Neural-network predictions for possibly hypothetical materials (not calculations).

## ThLi2Cs2Se4 (C2/m), temperature: 300
ML-r2SCAN+rVV10 results
mean lattice thermal conductivity with one isotope of each element at 300 K by the Boltzmann equation in r2SCAN: 1.58 W/(m K)

## W2AlMnO8 (Pc)
ML-DFT-HSE06 results
predicted band gap: 1.48 eV

## In0.625Al0.25Ga0.125As/ZnS0.3125Te0.6875 on ZnSe(110)
ML-HSE06 + SOC results
remark: this method failed a lab check
electron barrier from the first layer into the second: 0.59 eV

## glassy Ta0.47Te0.37Sr0.1Al0.06O2.105
ML-r2SCAN+rVV10 results
remark: a learned potential made the glass
density: 6.33 g/cm³

## InGaAs (In fraction 0.125)/Hg0.3125Zn0.6875S0.5Se0.5 heterojunction, (001) orientation, at the in-plane lattice constant of GaAs
ML-HSE06 + SOC results
remark: this method failed a lab check
electron barrier from the first layer into the second: -0.32 eV

## ClSr2Ge (Cmcm)
ML-r2SCAN+rVV10 results
bulk modulus: 35.1 GPa

## Au2W3Ir3Nb6Ta2 (Pm)
ML-r2SCAN, quasi-harmonic to first order results
mean linear thermal expansion at 300 K by r2SCAN: 6.4 10⁻⁶/K

## K(110) on Ga2O3(0001) (corundum structure)
ML-r2SCAN+rVV10 with HSE06 band edges results
electron barrier: 0.32 eV